Estimates for ideal, clean interfaces

formula  method  work of separation per unit area [J/m^2]
K2SnCl6(110)/AlF3(11-20) interface  ML-estimated r2SCAN+rVV10  0.62